Estimates, from a fitted model

compound | ML-estimated Debye temperature θ_D [K]
SmAgGe [P-62m]: 305
NdCd2: 204
La$_2$Mg$_3$Cu$_9$As$_7$: 293
Fe$_{1.33}$Cu$_{0.168}$Ni$_{1.512}$P$_{0.99}$: 398
SmCoMg [Pnma, #62]: 237
DyNi₂N₂C: 404
BaTeSeSn: 173
Na$_3$Zn$_2$PO$_6$: 411
CeCr$_2$Si$_2$O: 434
Sr2Ti2As2OCl2: 257
Tl$_{1.85}$Rb$_{0.15}$Pb$_{3.5}$S$_2$: 109
Ba$_2$Sr$_4$Sn$_3$: 182
Ba0.8Sr0.2Pb3: 130
La3VSe5: 234
BaHg$_5$Te$_6$: 133
Ca0.89K0.11Fe2As2: 250